Surrogate-model predictions for known or invented materials (not first-principles results):

[ML-r2SCAN+rVV10] CoRb2O2 (P-1, #2): estimated energy gap = 1.4 eV
[ML-r2SCAN+rVV10] CaAu2TeS2 (Imm2, #44): estimated energy gap = 0.0 eV
[ML-r2SCAN+rVV10] ZnRb2GeSe4 (I-42m, #121): estimated energy gap = 2.1 eV
[ML-optB86b-vdW] Nb8HfC3N4 (P4mm, #99): estimated energy gap = 0.0 eV
[ML-r²SCAN] Al3CoSc4 (P4/mmm, #123): estimated energy gap = 0.0 eV
[ML-r²SCAN] In2Sc2N3 (P3m1, #156): estimated energy gap = 0.0 eV
[ML-r2SCAN+U] W4Mo2Bi5Mn5O34 (P6322, #182): estimated energy gap = 1.2 eV
[ML-r²SCAN] AuPt10Cu8Zn5 (Fd-3m, #227): estimated energy gap = 0.0 eV
[ML-r²SCAN] ZnPtPd3 (P-3m1, #164): estimated energy gap = 0.0 eV
[ML-r2SCAN+rVV10] Hg2Cd9ZnSe12 (P-4m2, #115): estimated energy gap = 0.7 eV
[ML-r2SCAN+rVV10] HgEuCsSb (F-43m, #216): estimated energy gap = 0.1 eV
[ML-r²SCAN] Ca3Au3In8 (C2/m): estimated energy gap = 0.0 eV
[ML-r²SCAN] La2GaSi (P21/m): estimated energy gap = 0.0 eV
[ML-r²SCAN] CuPdBaSi (R3m, #160): estimated energy gap = 0.0 eV
[ML-r²SCAN] PdNi3Ti3 (P63/m, #176): estimated energy gap = 0.0 eV
[ML-r²SCAN] Al11Ti3 (Immm, #71): estimated energy gap = 0.0 eV
[ML-r2SCAN+U] BeZnCu3O5 (Pmna, #53): estimated energy gap = 1.4 eV
[ML-r²SCAN] Al2Ag (P3m1, #156): estimated energy gap = 0.0 eV
[ML-r²SCAN] RuAg2Pd3Fe2 (P4mm, #99): estimated energy gap = 0.0 eV
[ML-r²SCAN] CuNi3Ti4 (P2, #3): estimated energy gap = 0.0 eV
[ML-r²SCAN] BiSrO2Cl (Cmcm, #63): estimated energy gap = 3.8 eV
[ML-r2SCAN+rVV10] C13H12ClFO (P-1, #2): estimated energy gap = 3.3 eV
[ML-r2SCAN+rVV10] NaCu4B10C10N10Zn5 (P1, #1): estimated energy gap = 0.0 eV
[ML-TASK] Na2BaO2 (I4/mmm, #139): estimated energy gap = 4.4 eV